Formula; Theory; Result
RbHgF₃(110)/GaAs(110) stack; ML-r2SCAN+rVV10 with HSE06 band edges; Ev(RbHgF₃) - Ev(GaAs) -1.86 eV
B(01-12)/La₂GeI₂(0001) stack; ML-r2SCAN+rVV10 with HSE06 band edges; Ev(B) - Ev(La₂GeI₂) 0.06 eV
KCl(100)/CuGaS₂(101) stack; ML-r2SCAN+rVV10 with HSE06 band edges; Ev(KCl) - Ev(CuGaS₂) -2.47 eV
AlInN₂(010) [wurtzite (10-10)]/SrO(100) stack, coincidence cell 2; ML-r2SCAN+rVV10 with HSE06 band edges; Ev(AlInN₂) - Ev(SrO) 0.87 eV